Machine-learning estimates, not calculations

Formula; Theory; Remark; Work of separation [J/m²]
L12 TmIn3 (100) on rhombohedral thallium antimony telluride (10-14); surrogate r2SCAN+rVV10; this method failed a lab check: work of separation; 1.34
P63/mcm Sc5Ge3(10-10) on Fm-3m K2SnCl6(110); surrogate r2SCAN+rVV10; this method failed a lab check: work of separation; 2.01
scandium (0001)/scandium phosphate (100) interface; surrogate r2SCAN+rVV10; this method failed a lab check: a work of adhesion's change between two substrates; 1.52
cubic YPd3 (110) on trigonal lanthanum oxysulfide (01-11); surrogate r2SCAN+rVV10; this method failed a lab check: work of separation; 1.38
F-43m AlSb(110) on P63/mmc Na3As(0001); surrogate r2SCAN+rVV10; -; 0.39
cubic tantalum carbide (100) on orthorhombic iridium monosilicide (011); surrogate r2SCAN+rVV10; -; 2.12
R-3 La4Ti3O12(0001) on Fm-3m K2Te(111); surrogate r2SCAN+rVV10; -; 0.96
tetragonal TaMoN (001) on rhombohedral bismuth ferrite (11-20); surrogate r2SCAN+rVV10; this method failed a lab check: work of separation; 2.03
Ni(111) on VB(101) (CrB structure); surrogate r2SCAN+rVV10; this method has passed no lab check, and failed one on pairs that react; 4.37
cubic YIr2 (100) on body-centered cubic sodium (100); surrogate r2SCAN+rVV10; -; 1.63
rhombohedral sodium bifluoride (11-20) on tetragonal germanium dioxide (100); surrogate r2SCAN+rVV10; -; 0.86
high-temperature barium metasilicate (001) on orthorhombic lanthanum gallate (110); surrogate r2SCAN+rVV10; -; 1.14